# Machine-learning estimates for real and hypothetical materials

## Al1 Au2 Zn2 (No. 127)
ML-r2SCAN meta-GGA results
Im ε_inter at ħω = 1.5 eV: 33.4

## In2 Rh3 Ti1 (No. 65)
ML-r2SCAN meta-GGA results
average sound velocity: 2.86 km/s

## Ga4 Ir5 Nb1 (No. 123)
ML-r2SCAN meta-GGA results
electrical resistivity times electron mean free path (ρ·λ) for transport along the best axis: 14.0 ×10⁻¹⁶ Ω m²

## Sb1 Si1 Sm1 (No. 62)
ML-r2SCAN meta-GGA results
Debye temperature θD: 293 K

## tetragonal BaTiO3(100)/rhombohedral FeBO3(0001) heterointerface
ML-r²SCAN+rVV10 with HSE06 band edges results
CBO (BaTiO3 − FeBO3): 0.99 eV

## F1 Se4 Tc3 (No. 2)
ML-r2SCAN meta-GGA results
VB1–VB2 splitting: 0.047 eV

## Ca6P3N (R-3)
ML-r²SCAN+rVV10 results
c-axis electron effective mass: 0.38 mₑ

## Sc4Pd7Ge6 (Im-3m)
ML-r2SCAN meta-GGA results
remark: probably metallic, and in good metals electrons carry most of the heat
minimum lattice thermal conductivity: 0.89 W/(m·K)

## Zr2Nb3Ru (R-3m)
ML-r2SCAN meta-GGA results
stiffness coefficient c13: 128 GPa

## Al3 Ga1 Hf3 Mg3 Pd4 (No. 111)
ML-r2SCAN meta-GGA results
Poisson ratio: 0.315

## Bi2 O5 S1 (No. 1)
ML-r²SCAN+rVV10 shifted to the HSE06 gap results
η_max of an ideal 0.5 μm thick solar cell (direct transitions only): 0.7 %

## Al2 Au3 Cu3 (No. 47)
ML-r2SCAN meta-GGA results
fraction of incident sunlight absorbed by an opaque specimen: 23.9 %